Calculated results with some random noise added

| Compound | Space group | Case | Method | Result |
|---|---|---|---|---|
| α-aluminum oxide | - | Mg–Cl complex (Mg_Al–Cl_O) | approximate DFT-HSE06 | pair binding energy (neutral defects, energy cost of separating the pair) 7.59 eV |
| diamond cubic silicon | Fd-3m, cubic | P–P complex (P_Si–P_Si) | approximate DFT-HSE06 | pair binding energy (EF at midgap, energy cost of separating the pair) -0.73 eV |